A fitted model's guesses for possibly hypothetical materials (not simulated directly):

[ML-r²SCAN+rVV10] Al4 K1 Na3 S6 (space group C2/m, #12): predicted least direct gap slope with log volume = -0.3 eV
[ML-r²SCAN] Ca2Pd4Au3Bi (space group P-4m2): least unscreened plasma energy over polarisations = 3.2 eV